Estimates, from a fitted model

# ML-estimated band-gap energy [electron volts]; ML-estimated total thermal conductivity [W/(m K)]; ML-estimated energy of formation [eV/at.]; ML-estimated atomic volume Ω [Å³]; ML-estimated melting point [kelvins]
AgCu3TiS4 is 1.65 1.06 -0.67 18.54 1225
Eu4Bi2O9 is 2.89 2.52 -2.8 15.71 1810
Cs2Co3C12O18 is 3.89 3.37 -1.2 15.47 807
Al2 Hg1 Pd1 Se6 is 1.60 1.12 -0.68 24.8 1101
H1 O5 V1 Zn2 is 3.09 2.22 -1.9 11.29 1119
Al6 Gd2 O18 Ti3 is 3.71 3.19 -3.5 10.10 1929
Bi4 Ge1 S10 Sr2 is 1.52 0.54 -0.8 24.7 1161
SrIr4In2Ge3.95Si0.05 is 0.23 2.88 -0.51 18.87 1622
Rb1 Sn3 [Pnma] is 0.70 0.89 -0.24 36.3 684
Mn1 O1 S6 Si2 Sr2 is 3.62 1.24 -1.7 22.5 1353
O4 Rb1 V1 Zn1 [Pnma] is 3.41 1.68 -2.3 16.83 1168
Ba1 Cs2 S2 is 3.80 0.81 -1.7 37.9 1235
Fe2 Ge1 Na2 S4 is 1.32 1.72 -0.8 20.4 1093
Ni2 O2 Se2 Sr2 Zn1 is 1.14 3.32 -1.6 16.84 1466
Li1 Na5 S3 is 3.22 3.97 -1.3 21.0 1283
Ga1 In5 S9 is 2.33 1.50 -0.79 23.2 1288
Cs2 I6 Mo1 is 1.03 0.56 -1.0 41.7 806
N2 Sr3 is 0.99 2.41 -0.70 22.8 1527
CrGeS3 is 1.39 3.58 -0.69 19.46 1226
Ni1 O6 Tb2 Ti1 is 2.41 2.37 -3.2 11.44 2195
Cu3NbS3.92Se0.08 is 2.57 3.80 -0.71 20.4 1416
Ag1 Hg1 In1 Se3 is 1.01 0.52 -0.38 27.5 1043
As1 O9 Sb1 Se3 is 3.92 2.60 -1.1 14.84 855
RbNd0.9Y0.1Se2 is 2.91 1.72 -2.0 31.9 1641
Mg0.62Sn0.38S is 2.07 1.35 -1.2 20.6 1293
BiY3(YbO3)4 is 3.55 2.58 -3.5 13.82 2326
SrScCuSe1.5S1.5 is 1.91 1.58 -1.7 21.2 1502
Nd3As1.25Sb3.75O12 is 3.13 1.47 -2.4 16.32 1295
BaSn0.92Ge0.08O3 is 3.28 6.8 -2.6 13.77 1997
As1 O4 Sc1 is 5.57 9.3 -2.6 11.30 1714
As2 Ca1 O12 W2 is 3.59 2.37 -2.1 13.54 1260
Fe2 Ga1 K1 O4 is 2.25 3.91 -1.8 13.61 1544